# Predictions of a model fitted to DFT for materials that may not exist

crystal, space group, theory, Im ε_inter at ħω = 1.5 eV
tetragonal HfRhSi, No. 129, ML-DFT-r2SCAN, 24.6
tetragonal Y2Pt4SeAs3, No. 115, ML-DFT-r2SCAN, 17.0
trigonal Zr2BeB3, No. 156, ML-DFT-r2SCAN, 15.3
Al4ZnGaPd8Rh8, P4/mmm, ML-DFT-r2SCAN, 30.6
Pd5Pt2Au2, P-1, ML-DFT-r2SCAN, 28.3
NaMoC2, Pnma, ML-DFT-r2SCAN, 8.7
rhombohedral BaPtPdMg, No. 160, ML-r2SCAN+rVV10, 12.8
rhombohedral CeZrC2, No. 166, ML-DFT-r2SCAN, 17.7
La3Y13, Amm2, ML-DFT-r2SCAN, 24.7
monoclinic Y2Pt2Sn, No. 15, ML-DFT-r2SCAN, 22.7
orthorhombic LiCuCa2In4, No. 42, ML-r2SCAN+rVV10, 28.6
monoclinic Sc11Sn, No. 12, ML-DFT-r2SCAN, 22.2